Surrogate-model predictions

| Crystal | Method | Remark | Result |
|---|---|---|---|
| film of Ir₃Si(001) (I4/mcm) on Ir(111) (Fm3̄m) | ML-r2SCAN+rVV10 | - | work of interfacial separation 5.2 J m⁻² |
| film of ZnIn₂Te₄(001) (I4̄) on GeTe(110) (Fm3̄m) | ML-r2SCAN+rVV10 | - | work of interfacial separation 0.6 J m⁻² |
| film of Pd₇Se₂(001) (P2₁/c) on Pd₃S(001) (Cmcm) | ML-r2SCAN+rVV10 | - | work of interfacial separation 2.3 J m⁻² |
| film of W₂C(101) (Pbcn) on PdGe(011) (Pnma) | ML-r2SCAN+rVV10 | - | work of interfacial separation 3.8 J m⁻² |
| TiAl(101) bonded to Al-terminated Ti₂AlC(0001) | ML-r2SCAN+rVV10 | this method has passed no lab check, and failed one on pairs that react | work of separation (WoS) 3.1 J m⁻² |
| film of Mo₂GaC(0001) (P6₃/mmc) on RbAlF₄(100) (P4/mbm) | ML-r2SCAN+rVV10 | this method failed a lab check: work of separation | work of interfacial separation 0.7 J m⁻² |
| film of NbSe₂(0001) (P6₃/mmc) on CuAu(110) (P4/mmm) | ML-r2SCAN+rVV10 | - | work of interfacial separation 1.2 J m⁻² |
| Pm-3m FeCo(110) on P21/c SrNb2O6(010) | ML-r2SCAN+rVV10 | this method failed a lab check: work of separation | work of interfacial separation 1.3 J m⁻² |
| Ag(001) on TiO2(110) (brookite structure) | ML-r2SCAN+rVV10 | this method failed a lab check: a work of adhesion's change between two substrates | work of separation (WoS) 0.8 J m⁻² |
| Pb(001) on TaN(10−10) (tungsten carbide structure) | ML-r2SCAN+rVV10 | this method has passed no lab check, and failed one on pairs that react | work of separation (WoS) 0.8 J m⁻² |
| film of SiS₂(110) (Ibam) on InGa₃N₄(010) (Cm) [wurtzite (11-20)] | ML-r2SCAN+rVV10 | - | work of interfacial separation 0.3 J m⁻² |
| film of NiSi(001) (Pnma) on Ba₂OTe(001) (P4/nmm) | ML-r2SCAN+rVV10 | this method failed a lab check: work of separation | work of interfacial separation 0.9 J m⁻² |
| film of Bi(011̄2) (R3̄m) on Zr(101̄0) (P6₃/mmc) | ML-r2SCAN+rVV10 | - | work of interfacial separation 2.5 J m⁻² |
| film of LuIr₂(100) (Fd3̄m) on Y₂C(0001) (R3̄m) | ML-r2SCAN+rVV10 | - | work of interfacial separation 3.3 J m⁻² |
| film of BaCu₂O₂(001) (I4₁/amd) on Ba₂ZrS₄(001) (I4/mmm) | ML-r2SCAN+rVV10 | - | work of interfacial separation 1.1 J m⁻² |
| film of ZrC(100) (Fm3̄m) on Fe(100) (Im3̄m) | ML-r2SCAN+rVV10 | - | work of interfacial separation 3 J m⁻² |
| film of Pt(110) (Fm3̄m) on LiPd(101̄0) (P6̄m2) | ML-r2SCAN+rVV10 | - | work of interfacial separation 3.9 J m⁻² |
| Tl(0001) bonded to C54-structured TiSi₂(111) | ML-r2SCAN+rVV10 | this method has passed no lab check, and failed one on pairs that react | work of separation (WoS) 1 J m⁻² |
| film of HfN(100) (Fm3̄m) on V₃Si(110) (Pm3̄n) | ML-r2SCAN+rVV10 | - | work of interfacial separation 3.5 J m⁻² |
| film of ScAs(100) (Fm3̄m) on BaSrTi₂O₆(110) (I4mm) [perovskite (100)] | ML-r2SCAN+rVV10 | this method failed a lab check: work of separation | work of interfacial separation 1.8 J m⁻² |
| film of Ti₆O(0001) (P3̄1c) on SrCuAs(0001) (P6₃/mmc) | ML-r2SCAN+rVV10 | this method failed a lab check: work of separation | work of interfacial separation 1 J m⁻² |
| film of AlN(112̄0) (P6₃mc) on NaMgF₃(001) (Pnma) | ML-r2SCAN+rVV10 | - | work of interfacial separation 1.7 J m⁻² |
| film of ZrRh₃(100) (Pm3̄m) on Hf₃Al₃C₅(0001) (P6₃/mmc) | ML-r2SCAN+rVV10 | - | work of interfacial separation 4.7 J m⁻² |
| film of La₂TiO₅(001) (Pnma) on CaF₂(110) (Fm3̄m) | ML-r2SCAN+rVV10 | - | work of interfacial separation 1.5 J m⁻² |
| film of TaMoN(001) (P4/nmm) on C(0001) (P6₃/mmc) | ML-r2SCAN+rVV10 | - | work of interfacial separation 0.6 J m⁻² |
| film of Po(100) (Pm3̄m) on GeS(001) (Pnma) | ML-r2SCAN+rVV10 | this method failed a lab check: work of separation | work of interfacial separation 0.3 J m⁻² |
| Fd-3m ZnRh2O4(100) on Fm-3m NaBr(110) | ML-r2SCAN+rVV10 | - | work of interfacial separation 0.9 J m⁻² |
| P-3m1 Cs2PtC2(10-10) on Fm-3m NaBr(110) | ML-r2SCAN+rVV10 | - | work of interfacial separation 0.3 J m⁻² |
| film of PdCoO₂(011̄5) (R3̄m) on Ag₂BaSnS₄(001) (I222) | ML-r2SCAN+rVV10 | this method failed a lab check: work of separation | work of interfacial separation 1.3 J m⁻² |
| film of Sr₂NBr(101̄4) (R3̄m) on CaZn₂As₂(101̄1) (P3̄m1) | ML-r2SCAN+rVV10 | - | work of interfacial separation 0.9 J m⁻² |
| Ce(001) bonded to Ti₂N(101) | ML-r2SCAN+rVV10 | this method has passed no lab check, and failed one on pairs that react | work of separation (WoS) 2.8 J m⁻² |
| Mg(0001) bonded to B-terminated MoB₂(0001) | ML-r2SCAN+rVV10 | this method has passed no lab check, and failed one on pairs that react | work of separation (WoS) 2.9 J m⁻² |